| compound | space group | theory | Poisson coefficient |
|---|---|---|---|
| BHf$_{2}$Ru$_{6}$ | #225 | ML-r²SCAN | 0.303 |